Predictions of a model fitted to DFT for materials that may not exist (not first-principles results)

## KLiH7C4N7 (#164)
ML-HSE06 hybrid DFT results
electronic dielectric constant: 2.32

## (111)-oriented Ag2CuTiO4 surface (#10), from the bulk band edges
ML-r²SCAN+U results
ionization potential (IP): 5.46 eV

## MoS2 (P63/mmc), F on S's site
ML-r²SCAN+rVV10 with HSE06 band edges results
remark: further charges may be stable
(+1/0) CTL above the VBM: 0.60 eV

## tetragonal HfH2(101)/body-centered cubic V(100) interface
ML-r²SCAN+rVV10 results
remark: this method failed a lab check
work of separation W_sep: 3.45 J/m^2

## PdTe2 deposited on H-terminated diamond(100)
ML-r²SCAN with HSE06 band edges results
remark: this method failed a lab check
E_c − E_F at the interface: 4.91 eV

## BaEuMgAs2 (#36)
ML-r²SCAN+rVV10 results
κ_L (avg., isotopically pure, 300 K, r2SCAN-BTE): 2.54 W/m-K

## amorphous SiYAlON (19 at.% Si, 16.3 at.% Y, 3.5 at.% Al, 48.4 at.% O and 12.9 at.% N)
an ML model of a learned potential results
density (d): 3.85 g cm⁻³

## face-centered cubic Al(110)/KPbBr3(010) [Pnma]
ML-r²SCAN+rVV10 with HSE06 band edges results
remark: this method failed a lab check
E_c − E_F at the interface: 0.72 eV

## Ta3WRh12 (#229)
ML-r2SCAN meta-GGA results
bulk modulus B: 291 GPa

## C2H4N4O (#14)
ML-r²SCAN+rVV10 results
predicted band gap E_g: 3.99 eV

## SrWO4 (#88)
ML-r²SCANh results
ε_s: 8.7

## Fm-3m VH2(111) on P-31m BaSb2O6(10-11)
ML-r²SCAN+rVV10 with HSE06 band edges results
remark: this method failed a lab check
E_c − E_F at the interface: 0.92 eV

## amorphous Si–Sb–Te–Se (12 at.% Si, 12 at.% Sb, 69 at.% Te and 7 at.% Se)
an ML model of a learned potential results
density (d): 5.23 g cm⁻³

## (201)-oriented Cd2GaF7 surface (#12), from the bulk band edges
ML-r2SCAN meta-GGA results
ionization potential (IP): 9.42 eV

## β-Co(110)/cubic K2SnCl6(100) interface
ML-r²SCAN+rVV10 results
remark: this method failed a lab check
work of separation W_sep: 0.56 J/m^2

## Cs2SiH2F4 (C2/m)
ML-r2SCAN meta-GGA results
m_e*: 1.31 m0

## Nd2USe5 (#62)
ML-r²SCAN and r²SCAN+rVV10 results
ε_s: 19.3

## KRb3Gd8Te8H8 (R3m), (0001) surface
ML-r2SCAN meta-GGA results
work function φ: 1.54 eV

## (010)-oriented NaRh3Ge2 surface (#74)
ML-r2SCAN meta-GGA results
E_surf: 1.43 J/m^2

## MoN deposited on 3C-SiC(110)
ML-r2SCAN meta-GGA results
interface energy per unit area: -2.05 J/m^2

## LaNiNb2N4 (#63), Nb_N + N_Nb antisite pair, charge: 0
ML-r2SCAN meta-GGA results
energy required to interchange two atoms on nearby lattice sites: 7.89 eV

## face-centered cubic Al(110)/tetragonal PbF4(001)
ML-r²SCAN+rVV10 with HSE06 band edges results
remark: this method failed a lab check
E_c − E_F at the interface: -0.14 eV

## Na2Cd3GeTe3Se3 (P1)
ML-r2SCAN meta-GGA results
elastic shear modulus: 9.5 GPa

## SnZr3O8 (P1), Nb on Zr's site
ML-DD-RSH-CAM results
remark: further charges may be stable
(0/−1) CTL above the VBM: 5.14 eV

## SrPb6Cu2S8 (C222), Ni on Cu's site
ML-r²SCAN+rVV10 with HSE06 band edges results
remark: further charges may be stable
(0/−1) CTL above the VBM: 1.05 eV

## (001)-oriented Ti2Ni2Ga surface (#65)
ML-RPBE results
energy of hydrogen adsorption with the revised Perdew–Burke–Ernzerhof (RPBE) functional: -0.65 eV

## HgCd2ZnSe4 (I-4)
ML-r²SCAN+rVV10 results
bulk modulus B: 57 GPa

## amorphous Ge–Sb–Se (31 at.% Ge, 6 at.% Sb and 63 at.% Se)
ML-r²SCAN+rVV10 results
remark: a learned potential made the glass
mass per unit volume: 4.40 g cm⁻³

## amorphous Ti–Sr–La–W (43 at.% Ti, 43 at.% Sr, 8 at.% La and 6 at.% W)
ML-r2SCAN meta-GGA results
remark: a learned potential made the glass; the modulus is about 15% above a fully relaxed glass's
modulus of elasticity in tension: 24.7 GPa

## CuAl2O4 (I41/amd)
ML-HSE06 hybrid DFT results
predicted band gap E_g: 2.93 eV

## B3 AlSb(100)/cubic InP(111)B
ML-r²SCAN+rVV10 with HSE06 band edges results
E_v(AlSb) - E_v(InP): 0.44 eV

## Pt7Cu on AlSb(001)
ML-r²SCAN with HSE06 band edges results
remark: this method failed a lab check
E_c − E_F at the interface: 1.05 eV